Surrogate-model predictions

compound & space group & case & method & result \\
\hline
Y2O3 & Ia-3 & +2 state of interstitially diffusing S, bixbyite & ML-estimated r2SCAN & migration enthalpy 1.66 eV \\
GaP & F-43m & Be migration by the vacancy mechanism, zinc-blende, on Ga's site, paired with a vacancy of Ga, charge -4 & surrogate r2SCAN & hopping barrier for long-range diffusion 2.09 eV \\